Estimates, from a fitted model

For each compound: ML-estimated nanoindentation hardness [GPa]; ML-estimated formation enthalpy [eV/atom]; ML-estimated melting temperature [K]
B2Pd = 15.4 -0.13 1645
Yb2S2.91Te0.09 = 3.07 -2.13 1871
ZrGd5SnNbTiTa = 2.92 -0.28 1504
Fe2B3 = 16.2 -0.27 1841
CeMn3Ge = 5.2 -0.43 1486
Ce0.9La0.1O1.955 = 8.8 -3.80 2700
SnTe0.6S0.4 = 0.77 -0.37 965
Ga4GeC4 = 9.2 0.17 1275